# Approximate values from a learned model

ML-r2SCAN with HSE06 band edges run on HfPa2Ta2AlN9 (R-3m), interstitial H (remark: further charges may be stable) finished: transition level ε(0/+1) measured from the VBM = 1.9 eV
ML-HSE06 run on SrLa2O4 (No. 227), vacant O site (remark: further charges may be stable) finished: transition level ε(0/+1) measured from the VBM = 4.2 eV
ML-HSE06 run on melilite-type Ba2ZnGe2O7, substitutional Cr impurity at the Zn site (remark: further charges may be stable) finished: transition level ε(0/+1) measured from the VBM = 3.7 eV
ML-DD-RSH-CAM run on Al8Sb7N (No. 5), vacant N site (remark: further charges may be stable) finished: transition level ε(0/+1) measured from the VBM = 0.7 eV
ML-r2SCAN with HSE06 band edges run on Bi6ZnO7(PO4)2 (C2), F on O's site (remark: further charges may be stable) finished: transition level ε(0/+1) measured from the VBM = 3.7 eV
ML-DD-RSH-CAM run on SrZr(PO4)2 (No. 2), substitutional Mo impurity at the Zr site (remark: further charges may be stable) finished: transition level ε(0/+1) measured from the VBM = 2.9 eV
ML-r2SCAN with HSE06 band edges run on Ca2VN3 (Cmce), Si on N's site (remark: further charges may be stable) finished: transition level ε(0/+1) measured from the VBM = 1.1 eV
ML-DD-RSH-CAM run on C7H9N3O2 (No. 2), native N interstitial (remark: further charges may be stable) finished: transition level ε(0/+1) measured from the VBM = 2.0 eV